compound & space group & method & bulk modulus [GPa] \\
\hline
LaCuAl & P-62m & ML-DFT-r2SCAN & 69 \\